Rough figures, taken from calculations and perturbed at random.

Applied to He_{i} diffusion in fcc Cu, approximate r2SCAN gives the barrier to long-range migration in three dimensions as about 0.22 eV.
Going by approximate r2SCAN, the barrier to long-range migration in three dimensions for Ta migration by the interstitial mechanism in LaAlO3 (R-3c, rhombohedral, charge +5) (remark: In r2SCAN a form with the displaced host atom further from the guest, or the host further rearranged, lies up to 0.7 eV below the lowest compact form) should be 4.3 eV.
Here the barrier to long-range migration in three dimensions for Ru_{i} diffusion in zinc-blende ZnTe (neutral charge state, unpaired electrons: 2) (remark: The search reached its limit of time before it had tried every likely hop, so a lower path is likelier than usual) is given by approximate HSE06 as 0.99 eV.
For Co_{i} diffusion in zinc-blende GaP (1+ charge state, unpaired electrons: 2), the barrier to long-range migration in three dimensions expected from approximate r2SCAN is 0.33 eV.
